Surrogate-model predictions

According to estimated r2SCAN+rVV10, Pnma GaO2H(100) on Fm-3m SnTe(111) has a work of separation of 0.2 J/m^2.
At the estimated r2SCAN+rVV10 level, GaP(100) on top of CuScO2(11-20) shows a work of separation of 1.1 J/m^2.
According to estimated r2SCAN+rVV10, Pb(111) in contact with VSi2(0001) (remark: this method has passed no lab check, and failed one on pairs that react) has a work of separation of 1.4 J/m^2.
According to estimated r2SCAN+rVV10, Co(0001) in contact with Sn-terminated Zr2SnC(0001) (remark: this method has passed no lab check, and failed one on pairs that react) has a work of separation of 3.3 J/m^2.
According to estimated r2SCAN+rVV10, Cu(111) in contact with TiC(110) (remark: this method has passed no lab check, and failed one on pairs that react) has a work of separation of 3.6 J/m^2.
At the estimated r2SCAN+rVV10 level, Cr3C2(001) on top of rhombohedral LaAlO3(01-12) (remark: this method failed a lab check: work of separation) shows a work of separation of 1.9 J/m^2.
According to estimated r2SCAN+rVV10, Im-3m K(100) on Pm-3m LaSn3(110) has a work of separation of 0.9 J/m^2.
According to estimated r2SCAN+rVV10, FeAl3Si2(001) on top of SrN6(001) (remark: this method failed a lab check: work of separation) has a work of separation of 1.1 J/m^2.